Ag2MgMnO4 in P1 | ML-r2SCAN+U and HSE06 | electronic dielectric constant 6.07
Co3In2S6 in P21 | ML-r2SCAN meta-GGA | high-frequency dielectric constant ε∞ (r2SCAN) 8.1
orthorhombic Cs₂Pd₃S₄ in Fmmm | ML-HSE06 hybrid DFT | electronic dielectric constant 5.48
tetragonal Ru₃Al₂Si₃ in P4̄n2 | ML-HSE06 hybrid DFT | electronic dielectric constant 19.1
Na2LiNp3S6 in C2/m | ML-r2SCAN and r2SCAN+rVV10 | electronic dielectric constant 6.84
GeNd2S4 in I-42d | ML-r2SCAN and r2SCAN+rVV10 | electronic dielectric constant 8.5
tetragonal Be₂OS in I4̄2d | ML-r2SCAN meta-GGA | electronic dielectric constant 4.16
orthorhombic NiGeF₄ in Pmn2₁ | ML-HSE06 hybrid DFT | electronic dielectric constant 2.58